* In0.1875Al0.0625Ga0.75As/In0.4375Al0.5Ga0.0625P, strained to In0.125Ga0.875As (110): ML-HSE06+SOC (remark: this method failed a lab check) hole barrier from the first layer into the second 0.73 eV
* K1 Mg1 O4 Ta1(100) surface (#33): ML-r2SCAN meta-GGA ionization energy 5.18 eV
* Ba2 Be4 Na1 O24 Sb4 Tl1 W2 (#146): ML-r2SCAN meta-GGA bulk modulus 93 GPa
* P42/mnm CoF2(100) on I4/mmm Th2N2Te(103): ML-r2SCAN+rVV10 (remark: this method failed a lab check) work of separation 1.34 J/m²
* Ca4 N2 O2 Zn1(111) surface (#59): ML-r2SCAN+rVV10 surface energy 1.09 J/m²
* In (I4/mmm), dilute As solute: ML-r2SCAN meta-GGA heat of solution from its element 0.44 eV
* Al2 K1 O5 (#58): ML-r2SCAN meta-GGA formation energy -2.35 eV per atom
* WSi2N4 monolayer on a Ta (111) electrode: ML-r2SCAN+rVV10 with HSE06 band edges (remark: this method failed a lab check) electron barrier 0.15 eV
* C13H13BrN2O5 (P-1): ML-r2SCAN meta-GGA electron effective mass 8.4 electron masses
* BeY/ZrO2 stack: ML-r2SCAN meta-GGA (remark: a learned potential made the glass; this method failed a lab check) effective work function 3.58 eV
* AlSb0.125As0.875/GaAs0.8125P0.0625Sb0.125, strained to GaAs0.9375P0.0625 (001): ML-HSE06+SOC (remark: this method failed a lab check) electron barrier from the first layer into the second 0.02 eV
* Ba1 Na4 Pd1 (#63): ML-r2SCAN meta-GGA formation energy -0.13 eV per atom
* CoRu2Rh (Fm-3m): ML-r2SCAN meta-GGA estimated band gap 0.00 eV
* MoSSe monolayer (S side down) on an Al (100) electrode: ML-r2SCAN+rVV10 unrelaxed work of separation 0.49 J/m²
* crystalline AuNb/Al2O3 stack: ML-r2SCAN meta-GGA (remark: a learned potential made the glass; this method failed a lab check) effective work function 4.33 eV
* glassy Ta0.55Bi0.37Si0.08O2.09: ML-r2SCAN+rVV10 (remark: a learned potential made the glass) Young's modulus 70 GPa
* Al1 Mg1 Sc1 Se4(011) surface (#74): ML-r2SCAN meta-GGA ionization energy 5.20 eV
* fcc Pt (111) on trigonal SiO2 (01-11), fit 3: ML-r2SCAN+rVV10 with HSE06 band edges (remark: this method failed a lab check) electron barrier 4.43 eV
* C1 F1 Rb3 S3 (#167): ML-r2SCAN meta-GGA static dielectric constant 5.71
* SiO2/HfO2 (amorphous, dipole layer: Ce oxide): ML-r2SCAN meta-GGA (remark: a learned potential made the glass; this method failed a lab check; the HfO2 is largely crystalline) threshold shift -0.486 V
* La1 Mo1 O3 (#148): ML-HSE06 hybrid DFT electronic permittivity 5.05
* Ag1 Na1 O3 Ti1 (#15): ML-HSE06 hybrid DFT estimated band gap 3.42 eV
* O-terminated diamond (001) covered by Fe3Si: ML-r2SCAN with HSE06 band edges (remark: this method failed a lab check) electron barrier 3.22 eV
* Pb dissolved in Pd at 600 K: ML-r2SCAN meta-GGA free energy of segregation to grain boundaries -0.34 eV